Surrogate-model predictions

Fm-3m InTe(100) on Pm-3m Pd3Sn(100) by ML-estimated r²SCAN+rVV10 -> interfacial work of separation 2.17 J/m^2
platinum (001) in contact with Ga-terminated Ti₂GaC (0001) by ML-estimated r²SCAN+rVV10 (remark: this method has passed no lab check, and failed one on pairs that react) -> interfacial work of separation 4.88 J/m^2
film of orthorhombic titanium digermanide (010) on cubic indium phosphide (110) by ML-estimated r²SCAN+rVV10 (remark: this method failed a lab check: work of separation) -> interfacial work of separation 1.19 J/m^2
film of hexagonal pentatitanium trisilicide (10-10) on orthorhombic FeAl₆ (100) by ML-estimated r²SCAN+rVV10 -> interfacial work of separation 3.3 J/m^2
film of orthorhombic Hf₃AlN (001) on zinc-blende beryllium telluride (100) by ML-estimated r²SCAN+rVV10 (remark: this method failed a lab check: work of separation) -> interfacial work of separation 1.93 J/m^2
film of orthorhombic YGe₃ (010) on fluorite calcium fluoride (110) by ML-estimated r²SCAN+rVV10 (remark: this method failed a lab check: work of separation) -> interfacial work of separation 1.25 J/m^2
P63/mmc Tm(10-10) on I4/mmm Ca4Sb2O(001) by ML-estimated r²SCAN+rVV10 (remark: this method failed a lab check: work of separation) -> interfacial work of separation 1.05 J/m^2
Im-3m W(111) on Pmn21 Te2SO7(110) by ML-estimated r²SCAN+rVV10 (remark: this method failed a lab check: work of separation) -> interfacial work of separation 2.31 J/m^2